However they are worded, all statements below give machine-learned estimates of the named method's results, not calculations or measurements. Some random noise has been added.

For the complex binding energy for neutral pair from neutral constituents (positive means attraction) for the Mo_W–N_S complex in tungstenite (tungsten disulfide) (No. 194), the surrogate HSE06 value is 0.25 eV.
The surrogate HSE06 number for the association energy (isolated defects minus complex) for neutral defects of a Ru–Be defect pair (Ru_i–Be_Ge) in zinc-blende Si0.5Ge0.5 (F-43m, No. 216, an ordered alloy) is 2.1 eV.
The surrogate HSE06 value of the total vacancy-dopant binding energy for the AsS3V cluster in diamond cubic Si (remark: all defects neutral) is 10.6 eV.
The entry for a single Co interstitial held at the Bi3V cluster in diamond cubic silicon (remark: all defects neutral) records the surrogate HSE06 interstitial-to-cluster binding energy as about 1.4 eV.
At the surrogate r2SCAN level, the segregation energy for B on a host lattice site at the interface of Si(111) with an overlayer of YB₂ (remark: an idealized interface) is -0.70 eV.
Method: surrogate r2SCAN; property: segregation energy (final minus initial energy as the dopant leaves the semiconductor interior for the best interface site); structure: Pt at an interstitial site where Sc₀.₈Y₀.₂O₁.₅ meets Si(001) (remark: an idealized interface; a learned potential made the glass); value: -0.9 eV.
What does surrogate HSE06 give for the complex binding energy (positive = bound) for neutral pair from neutral constituents of a substitutional H impurity complexed with the Sc interstitial in silicon? about 2.9 eV.
